# Properties predicted by machine learning for possibly hypothetical materials (not calculations)

[ML-r²SCAN+rVV10] 2L-CuTeBr (remark: this method failed a lab check): work of separation = 0.318 J/m²